Estimates for ideal, clean interfaces

crystal	theory	remark	result
TiGa3(001) [I4/mmm] with an InTe(110) [Fm-3m] overlayer	estimated r²SCAN+rVV10	-	separation work 1.49 J/m^2
Sc5Ge3(10-10) [P6_3/mcm] with a TaN(10-10) [P-62m] overlayer	estimated r²SCAN+rVV10	-	separation work 3.67 J/m^2
I4/mcm Ta2Si(101) on P63/mmc Nd(0001)	estimated r²SCAN+rVV10	-	separation work 2.92 J/m^2
MgCl2(0001) [P-3m1] with a ZrMo2(100) [Fd-3m] overlayer	estimated r²SCAN+rVV10	this method failed a lab check: work of separation	separation work 0.47 J/m^2
BiSe2(100) [C2/m] with a TiRe(110) [Pm-3m] overlayer	estimated r²SCAN+rVV10	this method failed a lab check: work of separation	separation work 3.16 J/m^2
HfO2(11-1) [P2_1/c] with a Pd2Si(10-10) [P-62m] overlayer	estimated r²SCAN+rVV10	this method failed a lab check: work of separation	separation work 1.4 J/m^2
MgTe2(100) [Pa-3] with a TiSi2(010) [Cmcm] overlayer	estimated r²SCAN+rVV10	this method failed a lab check: work of separation	separation work 1.37 J/m^2
ZnV2O6(10-1) [C2/m] with a Ti3SiC2(0001) [P6_3/mmc] overlayer	estimated r²SCAN+rVV10	this method failed a lab check: work of separation	separation work 4.59 J/m^2
Hf2Te(001) [C2/m] with an ErSb(100) [Fm-3m] overlayer	estimated r²SCAN+rVV10	-	separation work 0.93 J/m^2
SrTiO3(110) [Pm-3m] with an Y3Ge4(001) [Cmcm] overlayer	estimated r²SCAN+rVV10	this method failed a lab check: work of separation	separation work 1.99 J/m^2
Fe(110)/C(0001) (graphite structure) stack	estimated r²SCAN+rVV10	this method failed its lab check	ideal work of separation (W_sep) 0.62 J/m^2
LaSn3(100) [Pm-3m] with an YbIn(110) [Pm-3m] overlayer	estimated r²SCAN+rVV10	-	separation work 1.56 J/m^2
ScCl3(0001) [R-3] with a GaN(0001)B [P6_3mc] overlayer	estimated r²SCAN+rVV10	-	separation work 0.33 J/m^2
P63/mcm Nb5N6(0001) on Fm-3m VH2(111)	estimated r²SCAN+rVV10	-	separation work 2.19 J/m^2
Lu2SiO5(20-1) [C2/c] with a Nb3B2(110) [P4/mbm] overlayer	estimated r²SCAN+rVV10	this method failed a lab check: work of separation	separation work 1.78 J/m^2
Fm-3m Ni(110) on P63/mmc SrCuAs(10-12)	estimated r²SCAN+rVV10	this method failed a lab check: work of separation	separation work 2.32 J/m^2